Machine-learning estimates, not calculations

cubic GaAs(100) deposited on tetragonal InGaAs₂(100) [zincblende (110)] was studied in estimated r2SCAN+rVV10, where its interface separation energy equals 0.85 J/m2.

hexagonal Tc(0001) deposited on tetragonal BaHI(001) was studied in estimated r2SCAN+rVV10 (remark: this method failed a lab check: work of separation), where its interface separation energy equals 0.78 J/m2.

Within estimated r2SCAN+rVV10, Pnma ZrPtGe(101) on P4/mmm CoPt(100) is found to have an interface separation energy of 4.35 J/m2.

Within estimated r2SCAN+rVV10, B1 HoS(100) deposited on mullite-type Bi₂Al₄O₉(010) (remark: this method failed a lab check: work of separation) is found to have an interface separation energy of 0.85 J/m2.

Within estimated r2SCAN+rVV10, cubic Mg₂Sn(110) deposited on chalcopyrite AgAlTe₂(101) is found to have an interface separation energy of 0.8 J/m2.

Fm-3m Ag(111) on Pa-3 RuTe2(111) was studied in estimated r2SCAN+rVV10 (remark: this method failed a lab check: work of separation), where its interface separation energy equals 1.45 J/m2.

Within estimated r2SCAN+rVV10, rutile-type CoF₂(100) deposited on orthorhombic Ag₂GeS₃(100) is found to have an interface separation energy of 0.29 J/m2.

orthorhombic SiSe₂(010) deposited on cubic BaSnO₃(100) was studied in estimated r2SCAN+rVV10, where its interface separation energy equals 0.39 J/m2.

Within estimated r2SCAN+rVV10, tetragonal PdHg(101) deposited on MgCu2-type YNi₂(111) is found to have an interface separation energy of 2.8 J/m2.

Within estimated r2SCAN+rVV10, cubic CoGa(110) deposited on hexagonal CaIn₂P₂(0001) (remark: this method failed a lab check: work of separation) is found to have an interface separation energy of 2.12 J/m2.

cubic Nb₃Al₂C(100) deposited on Chevrel-phase Mo₃Te₄(10-11) was studied in estimated r2SCAN+rVV10, where its interface separation energy equals 2.39 J/m2.

Within estimated r2SCAN+rVV10, cubic LaS(100) deposited on cubic PbTe(100) (remark: this method failed a lab check: work of separation) is found to have an interface separation energy of 0.83 J/m2.

Within estimated r2SCAN+rVV10, Cmc21 MoP2(010) on Fm-3m MgS(100) (remark: this method failed a lab check: work of separation) is found to have an interface separation energy of 0.4 J/m2.

hexagonal YSi₂(10-10) deposited on oP₁₀-CrB₄(100) was studied in estimated r2SCAN+rVV10, where its interface separation energy equals 3.82 J/m2.

Within estimated r2SCAN+rVV10, cubic SiC₂N₄(100) deposited on cubic GeTe(100) is found to have an interface separation energy of 0.66 J/m2.

Within estimated r2SCAN+rVV10, orthorhombic ScGe(010) deposited on cubic CuBr(110) (remark: this method failed a lab check: work of separation) is found to have an interface separation energy of 1.12 J/m2.

Within estimated r2SCAN+rVV10, cubic Si(110) deposited on cubic PbTe(110) is found to have an interface separation energy of 1.1 J/m2.

Within estimated r2SCAN+rVV10, P-3m1 TiS2(0001) on R-3c IrF3(0001) is found to have an interface separation energy of 1.06 J/m2.

R-3m KYS2(10-14) on R-3c AlF3(10-14) was studied in estimated r2SCAN+rVV10, where its interface separation energy equals 0.72 J/m2.

Within estimated r2SCAN+rVV10, cubic CsF(100) deposited on cubic SrTe(100) is found to have an interface separation energy of 0.46 J/m2.

Within estimated r2SCAN+rVV10, cubic Ca(111) deposited on cubic YP(100) is found to have an interface separation energy of 1.1 J/m2.

Within estimated r2SCAN+rVV10, rhombohedral As(0001) deposited on cubic ZrRu(110) is found to have an interface separation energy of 2.25 J/m2.

P4/mmm MnAl(001) on Fd-3m Si(111) was studied in estimated r2SCAN+rVV10 (remark: this method failed a lab check: work of separation), where its interface separation energy equals 3.34 J/m2.

face-centered cubic Au(100) deposited on hexagonal MnTe(10-10) was studied in estimated r2SCAN+rVV10 (remark: this method failed a lab check: work of separation), where its interface separation energy equals 1.09 J/m2.

cubic VH₂(110) deposited on hexagonal C(0001) was studied in estimated r2SCAN+rVV10, where its interface separation energy equals 0.68 J/m2.

the CuPd(110)–TiAl-terminated Ti₃AlC(111) interface was studied in estimated r2SCAN+rVV10 (remark: this method has passed no lab check, and failed one on pairs that react), where its work of interfacial separation per unit area equals 4.4 J/m2.

cubic YIr₂(110) deposited on orthorhombic GdAlO₃(001) was studied in estimated r2SCAN+rVV10 (remark: this method failed a lab check: work of separation), where its interface separation energy equals 1.93 J/m2.

Within estimated r2SCAN+rVV10, hexagonal C(0001) deposited on hexagonal YGa₂(10-11) is found to have an interface separation energy of 0.34 J/m2.

Within estimated r2SCAN+rVV10, CsCl-type TiRe(110) deposited on rhombohedral Ti₅Al₂C₃(0001) is found to have an interface separation energy of 4.95 J/m2.

Within estimated r2SCAN+rVV10, NaCl-type PaAs(100) deposited on cubic CoGa(111) is found to have an interface separation energy of 3.5 J/m2.

Im-3m Fe(110) on Cmcm CaSO4(100) was studied in estimated r2SCAN+rVV10 (remark: this method failed a lab check: work of separation), where its interface separation energy equals 0.58 J/m2.

Within estimated r2SCAN+rVV10, D019 Ti₃Al(10-10) deposited on tetragonal NbAs(001) is found to have an interface separation energy of 4.45 J/m2.